{"formula": "Zr2Mn2Fe2GeGa", "sg": "P-4m2", "xc": "ML-DFT (r2SCAN)", "elastic stiffness C44 [GPa]": 72}
{"formula": "TiCuRuIr", "sg": "Pmmm", "xc": "ML-DFT (r2SCAN)", "elastic stiffness C44 [GPa]": 146}